Calculated results with some random noise added

Q: What does approximate HSE06 give for substitutional Y on the Zr site adjacent to the La-on-Zr substitution in monoclinic ZrO2 (remark: the host may rearrange around La_Zr–Y_Zr(+1))?
A: The (+1/0) level measured from the valence band maximum is 0.56 eV.

Q: What does approximate HSE06 give for a complex of a Si_Hf substitution and a Ta_Hf substitution in polar orthorhombic HfO2 (remark: some electrons of Si_Hf–Ta_Hf(-4) may be the host's own; the host may rearrange around Si_Hf–Ta_Hf(-4))?
A: The transition level above valence band (-2/-4) is 5.18 eV.

Task: estimate the approximate HSE06 result for diffusing Ga interstitials carrying total charge +1 in SiGe (F-43m) (ordered zinc-blende).
Answer: migration enthalpy (in all three dimensions) 1.4 eV

Q: What does approximate HSE06 give for Ga at a site normally held by Si as a nearest neighbour of the O-on-C substitution in 4H-SiC (P63mc)?
A: The energy lowering upon pairing, Ga_Si(-1) + O_C(+1) → Ga_Si–O_C(0) is 0.68 eV.

Q: What does approximate HSE06 give for Li on Ga's site next to Sc on Ga's site in wurtzite GaN?
A: The location of ε(-1/-2) above the valence band edge is 1.4 eV.

Task: estimate the approximate HSE06 result for a single O interstitial paired with Sn on the Si sublattice at nearest-neighbour distance in alpha-quartz SiO2 (P3221) (remark: the host may rearrange around Sn_Si–O_i(-1)).
Answer: E(0/-1) − E_VBM 3.57 eV

Task: estimate the approximate HSE06 result for Sb interstitial [0] in WSe2 (P63/mmc) (bulk 2H, unpaired electrons: 1) (remark: r2SCAN's barrier changed by -0.13 eV from the smaller supercell to the larger, so it may not be converged in the cell's size).
Answer: migration barrier (within the (0 0 1) plane) 0.15 eV

Task: estimate the approximate HSE06 result for Al on Mg's site next to N on O's site in B1 MgO.
Answer: binding energy (positive if they attract) (Al_Mg(+1) + N_O(-1) → Al_Mg–N_O(0)) 0.94 eV

Task: estimate the approximate HSE06 result for a complex of substitutional Si on the As site and a single Ga vacancy at nearest-neighbour separation in zinc-blende GaAs (F-43m) (remark: Si_As–v_Ga(0) can rearrange into a lower defect; Si_As–v_Ga can rearrange into a lower defect; v_Ga can rearrange into a lower defect).
Answer: binding energy for all-neutral constituents 1.4 eV

Task: estimate the approximate HSE06 result for C on the O sublattice immediately neighbouring a vacancy left by a missing O atom in α-Al2O3.
Answer: neutral binding energy 1.55 eV

Q: What does approximate HSE06 give for Hf on Si's site next to a vacancy of Si in β-Si3N4 (remark: Hf_Si–v_Si(-4) may not be converged; Hf_Si–v_Si can rearrange into a lower defect; v_Si(-4) may not be converged; v_Si can rearrange into a lower defect)?
A: The binding energy (positive if they attract) (Hf_Si(0) + v_Si(-4) → Hf_Si–v_Si(-4)) is 2.49 eV.

Q: What does approximate HSE06 give for the nearest-neighbour pair of C occupying one O site and Sr occupying one Hf site in HfZrO4 (Pc) (an ordered alloy)?
A: The transition level for -1/-2 relative to the VBM is 3.91 eV.